Machine-learning estimates, not calculations

Calculations on rock-salt MgO (100) grown on rhombohedral RbHoO2 (0001) with estimated r2SCAN+rVV10 yield an interface separation energy of 0.17 J m⁻².

With estimated r2SCAN+rVV10, we obtain for cubic HfRu (110) grown on cubic OsSi (110) (remark: this method failed a lab check: work of separation) an interface separation energy of 4.97 J m⁻².

Calculations on P-3m1 TiS2(0001) on Fm-3m Na2S(111) with estimated r2SCAN+rVV10 yield an interface separation energy of 0.4 J m⁻².

With estimated r2SCAN+rVV10, we obtain for TaN (11-20) [P-6m2] grown on tetragonal Ba2OTe (001) (remark: this method failed a lab check: work of separation) an interface separation energy of 1.49 J m⁻².

With estimated r2SCAN+rVV10, we obtain for CuPd(110) on CoSi(001) (FeSi structure) (remark: this method has passed no lab check, and failed one on pairs that react) a work of interfacial separation per unit area of 3.63 J m⁻².

With estimated r2SCAN+rVV10, we obtain for hexagonal ZrNi3 (0001) grown on tetragonal InGaSb2 (001) [zincblende (100)] (remark: this method failed a lab check: work of separation) an interface separation energy of 2.45 J m⁻².

With estimated r2SCAN+rVV10, we obtain for Cmc21 ZrGeTe4(010) on Pnma MoO3(100) an interface separation energy of 0.25 J m⁻².

Calculations on SiC (100) [F-43m] grown on orthorhombic ThSe2 (100) with estimated r2SCAN+rVV10 yield an interface separation energy of 2.5 J m⁻².

Calculations on C49 ZrSi2 (010) grown on rhombohedral MoB2 (10-14) with estimated r2SCAN+rVV10 yield an interface separation energy of 3.24 J m⁻².

Calculations on MoSi2-type TaNi2 (001) grown on cubic GaP (110) with estimated r2SCAN+rVV10 (remark: this method failed a lab check: work of separation) yield an interface separation energy of 3.16 J m⁻².

With estimated r2SCAN+rVV10, we obtain for hexagonal WC (10-10) grown on cubic BeS (110) (remark: this method failed a lab check: work of separation) an interface separation energy of 0.96 J m⁻².

With estimated r2SCAN+rVV10, we obtain for hexagonal Tb (10-11) grown on AuCu3-type TmIn3 (110) an interface separation energy of 2.52 J m⁻².

Calculations on hexagonal WSe2 (0001) grown on monoclinic LaNbO4 (110) with estimated r2SCAN+rVV10 yield an interface separation energy of 0.39 J m⁻².

Calculations on Im-3m Na(110) on Fm-3m ZrN(100) with estimated r2SCAN+rVV10 yield an interface separation energy of 0.64 J m⁻².

With estimated r2SCAN+rVV10, we obtain for α-Ti3AlC2 (0001) grown on orthorhombic Y3Ge4 (001) an interface separation energy of 3.36 J m⁻².

Calculations on cubic Ni3Ge (100) grown on cubic ZrRu (100) with estimated r2SCAN+rVV10 yield an interface separation energy of 4.86 J m⁻².

Calculations on bcc V (100) grown on layered antiperovskite Na4OI2 (001) with estimated r2SCAN+rVV10 (remark: this method failed a lab check: work of separation) yield an interface separation energy of 0.38 J m⁻².

Calculations on C2/c Ta2O5(100) on Fm-3m Rb2Se(111) with estimated r2SCAN+rVV10 yield an interface separation energy of 0.33 J m⁻².

With estimated r2SCAN+rVV10, we obtain for fcc Au (111) grown on monoclinic GdNbO4 (22-1) (remark: this method failed a lab check: work of separation) an interface separation energy of 0.7 J m⁻².

Calculations on P63/mmc Ru(10-10) on Pm-3m PrHg(110) with estimated r2SCAN+rVV10 yield an interface separation energy of 3.53 J m⁻².

Calculations on P42/n Zr3Si(100) on Pm-3m ErMg(110) with estimated r2SCAN+rVV10 yield an interface separation energy of 2.58 J m⁻².

With estimated r2SCAN+rVV10, we obtain for cubic LaSn3 (100) grown on cubic ZrRu (100) an interface separation energy of 4.13 J m⁻².

With estimated r2SCAN+rVV10, we obtain for a film of CoAl (110) on tugarinovite-structured MoO2 (100) (remark: this method has passed no lab check, and failed one on pairs that react) a work of interfacial separation per unit area of 2.16 J m⁻².

With estimated r2SCAN+rVV10, we obtain for rutile RuO2 (110) grown on hexagonal Sr (0001) an interface separation energy of 3.44 J m⁻².

With estimated r2SCAN+rVV10, we obtain for fluorite-type DyH2 (111) grown on cubic PtSn2 (110) an interface separation energy of 1.63 J m⁻².

Calculations on R32 Ni3Se2(10-11) on Pbcm PbO(100) with estimated r2SCAN+rVV10 (remark: this method failed a lab check: work of separation) yield an interface separation energy of 0.34 J m⁻².

Calculations on a film of Pb (111) on rock salt-structured ZrC (001) with estimated r2SCAN+rVV10 (remark: this method has passed no lab check, and failed one on pairs that react) yield a work of interfacial separation per unit area of 1.27 J m⁻².

Calculations on tetragonal AgGaS2 (101) grown on rock-salt KH (110) with estimated r2SCAN+rVV10 yield an interface separation energy of 0.83 J m⁻².

Calculations on bcc Cr (110) grown on cubic InP (110) with estimated r2SCAN+rVV10 (remark: this method failed a lab check: work of separation) yield an interface separation energy of 2.47 J m⁻².

Calculations on fcc Pb (100) grown on monoclinic TaAs2 (20-1) with estimated r2SCAN+rVV10 yield an interface separation energy of 1.23 J m⁻².

Calculations on cubic V3Sb (100) grown on rhombohedral BaSiF6 (10-10) with estimated r2SCAN+rVV10 (remark: this method failed a lab check: work of separation) yield an interface separation energy of 0.59 J m⁻².

With estimated r2SCAN+rVV10, we obtain for a film of CuZn (110) on rock salt-structured NaF (001) (remark: this method failed a lab check: a work of adhesion's change between two substrates) a work of interfacial separation per unit area of 0.36 J m⁻².